Within ML-r²SCAN, a Ga atom occupying a Si lattice site (Ga_Si) in hafnon (HfSiO4) (remark: further charges may be stable) is found to have a transition level above valence band (0/-1) of 0.94 eV.
Antisite Te on the Al sublattice (Te_Al) in Al2Te2S (space group No. 109) was studied in ML-r²SCAN+rVV10 with HSE06 band edges (remark: further charges may be stable), where its transition level above valence band (0/-1) equals 1.24 eV.
A Zn vacancy (V_Zn) in Au2ZnO4 (space group No. 88) was studied in ML-HSE06 (remark: further charges may be stable), where its transition level above valence band (0/-1) equals 0.89 eV.
Sr on O's site in Lu2Ag2O2TeSe (space group P4mm) was studied in ML-r²SCAN with HSE06 band edges (remark: further charges may be stable), where its transition level above valence band (0/-1) equals 1.29 eV.
Within ML-r²SCAN with HSE06 band edges, a Ti vacancy (V_Ti) in ordered Hf0.875Ti0.125S2 (space group No. 1) (remark: further charges may be stable) is found to have a transition level above valence band (0/-1) of 0.70 eV.
Within ML-r²SCAN with HSE06 band edges, Cr on Zn's site in Zn2TeS (space group Cm) (remark: further charges may be stable) is found to have a transition level above valence band (0/-1) of 1.57 eV.
A Cl atom occupying a S lattice site (Cl_S) in Ag2CaSnS4 (space group No. 121) was studied in ML-r²SCAN with HSE06 band edges (remark: further charges may be stable), where its transition level above valence band (0/-1) equals 1.40 eV.
Within ML-HSE06, a H interstitial (H_i) in orthorhombic Sc2W3O12 (remark: further charges may be stable) is found to have a transition level above valence band (0/-1) of 4.91 eV.
Within ML-HSE06, a Li atom occupying a Zn lattice site (Li_Zn) in HgZn2Se3 (space group No. 9) (remark: further charges may be stable) is found to have a transition level above valence band (0/-1) of 0.01 eV.
N on Se's site in CsTeSe3 (space group P21/c) was studied in ML-r²SCAN+rVV10 with HSE06 band edges (remark: further charges may be stable), where its transition level above valence band (0/-1) equals 0.23 eV.
A Li atom occupying a Zn lattice site (Li_Zn) in ZnGa2SnP4 (space group No. 31) was studied in ML-HSE06 (remark: further charges may be stable), where its transition level above valence band (0/-1) equals 0.03 eV.
Substitutional Fe (Fe_Te) in Te (space group No. 148) was studied in ML-DD-RSH-CAM (remark: further charges may be stable), where its transition level above valence band (0/-1) equals 0.23 eV.
A Ni atom occupying a Se lattice site (Ni_Se) in Mg2P2Se6 (space group No. 148) was studied in ML-r²SCAN+rVV10 with HSE06 band edges (remark: further charges may be stable), where its transition level above valence band (0/-1) equals 1.79 eV.
A Zn atom occupying a Ge lattice site (Zn_Ge) in CaGe4O9 (space group No. 5) was studied in ML-r²SCAN with HSE06 band edges (remark: further charges may be stable), where its transition level above valence band (0/-1) equals 1.71 eV.
A S atom occupying a F lattice site (S_F) in CaCuSeF (space group No. 129) was studied in ML-r²SCAN with HSE06 band edges (remark: further charges may be stable), where its transition level above valence band (0/-1) equals 0.08 eV.
Within ML-HSE06, O vacancy in As2O5 (space group P212121) (remark: further charges may be stable) is found to have a transition level above valence band (0/-1) of 3.24 eV.
V on Nb's site in BaNbSbO6 (space group P-31c) was studied in ML-HSE06 (remark: further charges may be stable), where its transition level above valence band (0/-1) equals 2.87 eV.
Within ML-HSE06, a Mn atom occupying a Bi lattice site (Mn_Bi) in Bi2MgHfO6 (space group No. 14) (remark: further charges may be stable) is found to have a transition level above valence band (0/-1) of 1.38 eV.
Cr on Sn's site in SnSe2 (space group P-3m1) was studied in ML-HSE06 (remark: further charges may be stable), where its transition level above valence band (0/-1) equals 0.68 eV.
Within ML-r²SCAN with HSE06 band edges, a vanadium atom occupying a La lattice site in LaAlO3 (space group No. 167) (remark: further charges may be stable) is found to have a transition level above valence band (0/-1) of 3.59 eV.
Within ML-HSE06, a N atom occupying a Se lattice site (N_Se) in ordered Mg0.25Zn0.75Se (space group No. 215) (remark: further charges may be stable) is found to have a transition level above valence band (0/-1) of 0.21 eV.
Within ML-r²SCAN with HSE06 band edges, In on Cd's site in Cd3SiO5 (space group P4/nmm) (remark: further charges may be stable) is found to have a transition level above valence band (0/-1) of 2.87 eV.
A Ni atom occupying an Al lattice site (Ni_Al) in Ag2Al2TeS3 (space group No. 5) was studied in ML-r²SCAN with HSE06 band edges (remark: further charges may be stable), where its transition level above valence band (0/-1) equals 0.99 eV.
Within ML-HSE06, a H interstitial (H_i) in V2W2O9 (space group No. 2) (remark: further charges may be stable) is found to have a transition level above valence band (0/-1) of 2.36 eV.
Antisite Bi on the S sublattice (Bi_S) in alpha-NaFeO2-type KBiS2 was studied in ML-r²SCAN+rVV10 with HSE06 band edges (remark: further charges may be stable), where its transition level above valence band (0/-1) equals 1.09 eV.
An In atom occupying a Ga lattice site (In_Ga) in ZnGa4As4S (space group No. 160) was studied in ML-r²SCAN with HSE06 band edges (remark: further charges may be stable), where its transition level above valence band (0/-1) equals 1.69 eV.
Li on Mg's site in Cu2MgSiSe4 (space group Pmn21) was studied in ML-HSE06 (remark: further charges may be stable), where its transition level above valence band (0/-1) equals 0.08 eV.
A P atom occupying a S lattice site (P_S) in SO2Cl2 (space group No. 43) was studied in ML-r²SCAN with HSE06 band edges (remark: further charges may be stable), where its transition level above valence band (0/-1) equals 2.70 eV.
A F vacancy (V_F) in RbCaF3 (space group No. 62) was studied in ML-DD-RSH-CAM (remark: further charges may be stable), where its transition level above valence band (0/-1) equals 9.34 eV.
Within ML-HSE06, a Co atom occupying a Zn lattice site (Co_Zn) in Zn2GeSiN4 (space group No. 82) (remark: further charges may be stable) is found to have a transition level above valence band (0/-1) of 3.65 eV.
Within ML-HSE06, a Zr atom occupying a Tb lattice site (Zr_Tb) in TbPtSb (space group No. 216) (remark: further charges may be stable; 4f levels left out) is found to have a transition level above valence band (0/-1) of 0.91 eV.
Within ML-r²SCAN with HSE06 band edges, a C atom occupying a N lattice site (C_N) in Sc2InN3 (space group No. 36) (remark: further charges may be stable) is found to have a transition level above valence band (0/-1) of 1.14 eV.